Neural-network predictions for possibly hypothetical materials.

crystal, space group, case, theory, E_mig [eV]
Sr2TaSbO6, C2/m, "O migration by the vacancy mechanism, charge: -2, path: the easiest", ML-HSE06 on a learned potential's paths, 0.79